Machine-learning estimates, not calculations

## As2Te3(001) [C2/m] grown on RbHoSe2(0001) [R-3m]
surrogate r²SCAN+rVV10 results
work of separation: 0.3 J m-2

## PtSn(10-11) [P63/mmc] grown on ThGe(100) [Fm-3m]
surrogate r²SCAN+rVV10 results
work of separation: 2.7 J m-2